Learned estimates of DFT results:

We ran ML-r²SCAN+rVV10 on Ba₃Y₃Co₆PoBi₃Se₁₇ (No. 2) and found that its modulus of rigidity (G) is 25.8 GPa. When GdFeNi₂ (No. 8) is calculated with ML-DFT-r2SCAN, the modulus of rigidity (G) is 46.7 GPa. We ran ML-DFT-r2SCAN on Zr₂GeAs (No. 63) and found that its modulus of rigidity (G) is 66 GPa. When Cs₂K₄Pt₃C₆ (No. 1) is calculated with ML-DFT-r2SCAN, the modulus of rigidity (G) is 15.6 GPa.